Machine-learning estimates for real and hypothetical materials:

We ran ML-r2SCAN+rVV10 on Ge14H14BrF3O2 (P-1, No. 2) and found that its effective mass of electrons is 1.21 mₑ.
When barium magnesium tungstate (Fm-3m, No. 225) is calculated with ML-r2SCAN+U, the effective mass of electrons is 1.19 mₑ.
We ran ML-r2SCAN+rVV10 on RbCs4Br6 (Pmna, No. 53) and found that its effective mass of electrons is 8.0 mₑ.
We ran ML-r2SCAN+rVV10 on Ag4NpThSr2Cl8F8 (P2/m, No. 10) and found that its effective mass of electrons is 29 mₑ.
We ran ML-r2SCAN+U on NH4MnF3 (Pnma) and found that its effective mass of electrons is 0.53 mₑ.
When C2H12F6N2O6P2U2 (P-1) is calculated with ML-r2SCAN+rVV10, the effective mass of electrons is 20.7 mₑ.
We ran ML-r2SCAN meta-GGA on MoRh2Ba3O9 (P6_3/mmc, No. 194) and found that its effective mass of electrons is 3.9 mₑ.
When sodium germanate (P3_1, No. 144) is calculated with ML-r2SCAN meta-GGA, the effective mass of electrons is 0.45 mₑ.
When Ga2Hf2Sr3O10 (Pm-3m, No. 221) is calculated with ML-r2SCAN meta-GGA, the effective mass of electrons is 0.41 mₑ.
When Mo2Sr4Tl2O11 (Amm2, No. 38) is calculated with ML-r2SCAN meta-GGA, the effective mass of electrons is 1.58 mₑ.
When PtCuKS3 (P-31m, No. 162) is calculated with ML-r2SCAN meta-GGA, the effective mass of electrons is 0.53 mₑ.
When lutetium pyrogermanate (C2/m, No. 12) is calculated with ML-r2SCAN meta-GGA, the effective mass of electrons is 0.42 mₑ.